Estimates, from a fitted model

compound | ML-estimated highest optical phonon frequency [cm^-1]
KVGe3O9 | 1000
K2GeBr6 | 250
Tl2SnBr4 | 130
Hg0.9Cd0.1Te | 150
BiSeCl (bismuth selenide chloride) | 230
EuCoS3 | 360
LiTaFeHO5 | 1500
Mg2Yb3As2 | 240
As2PdS7 | 470
La3AlIn2O9 | 700
FeZrSe3 | 260
Y2Pd2O7 | 660
In0.2Sm1.8MnNiS6 | 360
Ga4Cl6F | 540
Pr2Pd2O7 | 630
YGa3Bi4O12 [R32] | 750